Surrogate-model predictions

With ML-r2SCAN+rVV10, we obtain for TiB$_2$(10$\bar{1}$2) on top of TiRu(110) an interface separation energy of 4.48 J/m^2.

Calculations on PtGe(001) on top of CoAl(100) with ML-r2SCAN+rVV10 yield an interface separation energy of 4.17 J/m^2.

With ML-r2SCAN+rVV10, we obtain for Bi$_2$O$_2$Se(103) on top of Si(110) an interface separation energy of 1.72 J/m^2.

With ML-r2SCAN+rVV10, we obtain for Pm-3m Ca3SnO(110) on P3121 AlAsO4(01-12) an interface separation energy of 2.41 J/m^2.

Calculations on Pnma Ni2Ge(100) on P42/mnm TaO2(110) with ML-r2SCAN+rVV10 yield an interface separation energy of 1.55 J/m^2.

Calculations on W$_2$C(010) on top of SrSi$_6$N$_8$(010) with ML-r2SCAN+rVV10 (remark: this method failed a lab check: work of separation) yield an interface separation energy of 2.98 J/m^2.

With ML-r2SCAN+rVV10, we obtain for Ta$_4$AlC$_3$(0001) on top of triclinic HfZrO$_4$(001) [baddeleyite (001)] (remark: this method failed a lab check: work of separation) an interface separation energy of 2.61 J/m^2.

With ML-r2SCAN+rVV10, we obtain for Ru$_2$Si(001) on top of BaO(100) (remark: this method failed a lab check: work of separation) an interface separation energy of 1.49 J/m^2.

With ML-r2SCAN+rVV10, we obtain for TiAl(101)/LaInO$_3$(010) (remark: this method failed a lab check: a work of adhesion's change between two substrates) a work of interfacial separation per unit area of 3.27 J/m^2.

Calculations on GeSe(100) on top of Mg$_3$Sb$_2$(0001) with ML-r2SCAN+rVV10 yield an interface separation energy of 0.63 J/m^2.

With ML-r2SCAN+rVV10, we obtain for MgO(100) on top of cubic CuI(110) an interface separation energy of 0.24 J/m^2.

Calculations on TiC(100) on top of Ba$_2$Nb$_5$O$_9$(001) with ML-r2SCAN+rVV10 yield an interface separation energy of 2.52 J/m^2.

Calculations on AlP(110) on top of GaAs(100) with ML-r2SCAN+rVV10 yield an interface separation energy of 1.33 J/m^2.

With ML-r2SCAN+rVV10, we obtain for Nb$_4$N$_5$(100) on top of Zr$_2$Si(101) an interface separation energy of 3.19 J/m^2.

With ML-r2SCAN+rVV10, we obtain for tetragonal MoO$_2$(100) on top of Cr$_3$C(001) an interface separation energy of 3.41 J/m^2.

With ML-r2SCAN+rVV10, we obtain for SmRh(110) on top of YGa$_2$(0001) an interface separation energy of 2.53 J/m^2.

With ML-r2SCAN+rVV10, we obtain for NbAs$_2$(20$\bar{1}$) on top of BaTe$_2$(112) (remark: this method failed a lab check: work of separation) an interface separation energy of 1.04 J/m^2.

With ML-r2SCAN+rVV10, we obtain for Au(100) on top of ZnGeP$_2$(100) (remark: this method failed a lab check: work of separation) an interface separation energy of 1.74 J/m^2.

With ML-r2SCAN+rVV10, we obtain for K(110)/NaTaO$_3$(001) (remark: this method failed a lab check: a work of adhesion's change between two substrates) a work of interfacial separation per unit area of 0.77 J/m^2.

Calculations on PbS(110) on top of InGaO$_3$(11$\bar{2}$0) with ML-r2SCAN+rVV10 yield an interface separation energy of 0.91 J/m^2.

With ML-r2SCAN+rVV10, we obtain for PtIn$_2$(110) on top of monoclinic MoTe$_2$(001) an interface separation energy of 0.76 J/m^2.

With ML-r2SCAN+rVV10, we obtain for orthorhombic CaSnO$_3$(100) on top of Si(110) an interface separation energy of 2.76 J/m^2.

Calculations on P6/mmm LaCu2(10-10) on R-3m SrUO4(01-12) with ML-r2SCAN+rVV10 (remark: this method failed a lab check: work of separation) yield an interface separation energy of 2.06 J/m^2.

With ML-r2SCAN+rVV10, we obtain for PrH$_2$(111) on top of Ti$_2$O(0001) an interface separation energy of 2.43 J/m^2.